Rough figures, taken from calculations and perturbed at random

approximate HSE06 run on SiC (F-43m), substitutional N on the Si sublattice diffusing with a Si vacancy in charge state -1, 3C, unpaired electrons: 2 finished: activation energy for migration (in all three dimensions) = 6.39 eV